Note: every value here is a machine-learned estimate of the named method's result; none was calculated or measured. Some random noise has been added.

With exchange and correlation described by surrogate HSE06, the complex binding energy (sum of the two neutral formation energies minus that of the neutral pair) for a defect pair in rutile TiO2 with C at an interstitial site next to a single O vacancy is 1.12 eV.
Here the pair binding energy for B on the Si sublattice and Hf at an interstitial site side by side in Si3N4 (remark: all defects neutral) is given by surrogate HSE06 as 5.37 eV.
As for Te substituting for P immediately neighbouring Mo at a site normally held by In in zinc-blende InP, the association energy (energy released on pairing, with all species neutral) with surrogate HSE06 comes out at 0.47 eV.
Question: For the Be_La substitutional defect directly beside an extra Cu atom between lattice sites in hexagonal La2O3, what is the binding energy (cost of moving the two defects far apart, all species neutral) in surrogate HSE06? Answer: 5.54 eV.
Within surrogate HSE06, the binding energy (cost of moving the two defects far apart, all species neutral) for Zr on the Sn sublattice directly beside a single C atom replacing O in SnO (P4/nmm) comes to 0.8 eV.
Within the surrogate HSE06 approximation, the neutral-pair binding energy for a complex of an interstitial Mo atom and substitutional Sn on the Ga site at nearest-neighbour separation in β-Ga2O3 takes the value -1.4 eV.
The table lists the surrogate HSE06 defect-pair binding energy (all species neutral, positive for attraction) for Mo at an interstitial site and one Al atom in an interstitial position in adjacent positions in the cubic BN lattice as about 2.83 eV.
If surrogate HSE06 is used for the Nb interstitial in the first coordination shell of a single Sn atom replacing Zn in wurtzite ZnO, the resulting defect-pair binding energy (all species neutral, positive for attraction) is 0.33 eV.
With the surrogate HSE06 functional, the binding energy for As at a site normally held by O as a nearest neighbour of the In-on-Sn substitution in rutile SnO2 (remark: all defects neutral) works out to 1.05 eV.
This section concerns tetragonal SrTiO3 containing one Zn atom in place of a host Sr atom and substitutional La on the Sr site as nearest neighbours, whose binding energy (energy released when two neutral defects form a neutral pair) in surrogate HSE06 is about 0.44 eV.
Surrogate HSE06 puts the defect binding energy (pair and separate parts all uncharged, positive means bound) for Y on the Be sublattice with Cr substituting for Be as its nearest neighbour in wurtzite BeO at 0.6 eV.
In the surrogate HSE06 description of the O monovacancy immediately neighbouring one Ni atom in place of a host Hf atom in monoclinic HfO2, the association energy (energy released on pairing, with all species neutral) is about 4.97 eV.
The surrogate HSE06 number for the pair binding energy (neutral charge states, negative if unbound) of O occupying one S site as a nearest neighbour of one Li atom adsorbed on the sheet in monolayer WS2 is 1.0 eV.
What does surrogate HSE06 give for the pair stabilization energy (energy saved by combining two neutral defects into a neutral complex) of the Pt interstitial and the Ca_Zr substitutional defect on neighbouring sites in monoclinic ZrO2? 5.58 eV.
The surrogate HSE06 value of the association energy (energy released on pairing, with all species neutral) for the nearest-neighbour configuration of an extra Ag atom between lattice sites and substitutional As on the In site in In2O3 (Ia-3) is about 0.8 eV.
Surrogate HSE06 puts the neutral complex binding energy for the nearest-neighbour configuration of one Bi atom in place of a host O atom and the As_O substitutional defect in monoclinic ZrO2 at 1.31 eV.
Next is substitutional N on the Se site paired with one Sb atom in place of a host Se atom at nearest-neighbour distance in bulk 2H-WSe2, where surrogate HSE06 puts the association energy (energy released on pairing, with all species neutral) at about 0.94 eV.
